These calculated values have been blurred a little, so none is exact

[approximate HSE06] monoclinic HfO2 (P21/c), Mg at the Hf position next to H at an interstitial site: E(−1/−3) - E_VBM = 4.17 eV